Q: What does ML-r2SCAN+rVV10 with HSE06 band edges give for Cu₃Au(111) in contact with LaScO₃(001)?
A: The φBn is 2.7 eV.

Q: What does ML-r2SCAN+rVV10 with HSE06 band edges give for CuAu(101) on NaTaO3(010) (orthorhombic perovskite structure)?
A: The φBn is 0.9 eV.

Task: estimate the ML-r2SCAN+rVV10 with HSE06 band edges result for Re(0001) in contact with CaMoO₄(001).
Answer: φBn 0.8 eV

Q: What does ML-r2SCAN+rVV10 with HSE06 band edges give for Re(0001) in contact with InTaO₄(1̄11)?
A: The φBn is 1.9 eV.

Task: estimate the ML-r2SCAN+rVV10 with HSE06 band edges result for Pt₃Sn(111) in contact with Sc₂O₃(110).
Answer: φBn 2.9 eV

Q: What does ML-r2SCAN+rVV10 with HSE06 band edges give for Bi(0001) in contact with layered boron nitride-structured BN(0001)?
A: The φBn is 2.9 eV.

Q: What does ML-r2SCAN+rVV10 with HSE06 band edges give for Mo(110) in contact with CaF₂(110)?
A: The φBn is 3.4 eV.

Task: estimate the ML-r2SCAN+rVV10 with HSE06 band edges result for Mg(0001) in contact with Hf-terminated SrHfO₃(101).
Answer: φBn 1.6 eV

Q: What does ML-r2SCAN+rVV10 with HSE06 band edges give for CuZn(110) on MgAl2O4(001) (spinel structure)?
A: The φBn is 3.5 eV.

Task: estimate the ML-r2SCAN+rVV10 with HSE06 band edges result for Cd(0001) in contact with Sc₂Si₂O₇(110).
Answer: φBn 1.6 eV

Q: What does ML-r2SCAN+rVV10 with HSE06 band edges give for Ba(110) in contact with AlN(101̄0)?
A: The φBn is 2.4 eV.

Q: What does ML-r2SCAN+rVV10 with HSE06 band edges give for W(110) on Ca-ended CaTiO3(010) (orthorhombic perovskite structure)?
A: The φBn is 0.3 eV.